# Learned estimates of DFT results for real and hypothetical materials (not simulated directly)

* KBe₂ScF₈ [C2/m, #12]: ML-r2SCAN electron effective mass 24 m_0
* LaBiAu₂O₂Te₂ [C2/c, #15]: ML-r2SCAN electron effective mass 0.3 m_0
* KRb3Na2Se3 [C2]: ML-r2SCAN+rVV10 electron effective mass 0.3 m_0
* Ba₈Ti₃Nb₄O₂₄ [P3̄m1, #164]: ML-r2SCAN electron effective mass 1.4 m_0